* ZnInAsS [R3m, no. 160]: ML-HSEsol low-frequency dielectric constant 11.6
* BaCuV$_2$O$_7$ [Pnma, no. 62]: ML-r2SCAN and HSE06 low-frequency dielectric constant 10.1
* Cu(C$_4$H$_4$N$_2$)(SCN) [P2$_1$, no. 4]: ML-r2SCAN and r2SCAN+rVV10 low-frequency dielectric constant 4.68
* W$_3$Se$_2$S$_2$O$_2$ [F222, no. 22]: ML-r2SCAN and r2SCAN+rVV10 low-frequency dielectric constant 10.9
* La2AlCrS6 [P21/c]: ML-r2SCAN and r2SCAN+rVV10 low-frequency dielectric constant 20.2
* Rb$_2$Pb$_2$Ge$_2$O$_7$ [P$\bar{3}$, no. 147]: ML-r2SCAN low-frequency dielectric constant 9.1
* CsPrTe$_2$ [R$\bar{3}$m, no. 166]: ML-r2SCAN and r2SCAN+rVV10 low-frequency dielectric constant 12.4
* Sc$_2$OCl$_3$ [C2/m, no. 12]: ML-r2SCAN and r2SCAN+rVV10 low-frequency dielectric constant 9.3
* LiScGeO4 [P4122]: ML-r2SCAN low-frequency dielectric constant 11.9
* TiSi$_2$N$_4$ [Pnma, no. 62]: ML-r2SCANh low-frequency dielectric constant 13.6
* MgLa$_4$O$_7$ [C2/c, no. 15]: ML-r2SCAN low-frequency dielectric constant 29.2
* Ca2SiSe4 [Pnma]: ML-HSE06 low-frequency dielectric constant 7.9
* K$_2$Mg$_3$H$_8$ [C2/m, no. 12]: ML-r2SCAN low-frequency dielectric constant 6.9
* RbGeNbS$_5$ [Amm2, no. 38]: ML-r2SCAN and r2SCAN+rVV10 low-frequency dielectric constant 10.0
* KSrF$_3$ [Pnma, no. 62]: ML-r2SCAN low-frequency dielectric constant 7.9
* BaCaZnS$_3$ [Cmcm, no. 63]: ML-r2SCAN and r2SCAN+rVV10 low-frequency dielectric constant 11.8
* LiZnInS$_3$ [Aem2, no. 39]: ML-HSE06+D3 low-frequency dielectric constant 7.9
* K$_4$LuFeCu$_4$O$_{10}$ [C2, no. 5]: ML-r2SCAN+U, with HSE06's ε∞ low-frequency dielectric constant 10.7
* ZnPtO$_3$ [Pbca, no. 61]: ML-r2SCAN low-frequency dielectric constant 13.4
* Ba$_4$NiTc$_2$O$_{12}$ [R$\bar{3}$m, no. 166]: ML-r2SCAN+U and HSE06 low-frequency dielectric constant 21.6
* bastnäsite (Ce(CO$_3$)F): ML-r2SCAN+U and HSE06 low-frequency dielectric constant 12.8
* Cu$_8$MnV$_7$O$_{32}$ [Cm, no. 8]: ML-PBEsol+U low-frequency dielectric constant 18.4
* Ca$_4$SrF$_{10}$ [I4/m, no. 87]: ML-r2SCAN low-frequency dielectric constant 7.3
* RbMgMoF6 [Imma]: ML-r2SCAN+U and HSE06 low-frequency dielectric constant 7.0
* La$_3$FeO$_6$ [Cmc2$_1$, no. 36]: ML-r2SCAN, with HSE06's ε∞ low-frequency dielectric constant 17.4
* NH4FrF2 [Pnma]: ML-r2SCAN low-frequency dielectric constant 7.5
* MgPtAl2O6 [P-1]: ML-r2SCANh low-frequency dielectric constant 9.0
* Ra$_4$La$_8$Cu$_2$Pt$_2$S$_5$O$_{15}$ [P$\bar{1}$, no. 2]: ML-r2SCAN+U, with HSE06's ε∞ low-frequency dielectric constant 24.0
* NaGaBr$_4$ [Pnma, no. 62]: ML-r2SCAN and r2SCAN+rVV10 low-frequency dielectric constant 5.69
* Ba(ClO$_4$)$_2$ [Fddd, no. 70]: ML-r2SCAN low-frequency dielectric constant 7.0
* ScInN$_2$ [Pmc2$_1$, no. 26]: ML-r2SCAN low-frequency dielectric constant 12.3
* Li$_2$SiSe$_3$ [Cc, no. 9]: ML-r2SCAN and r2SCAN+rVV10 low-frequency dielectric constant 7.3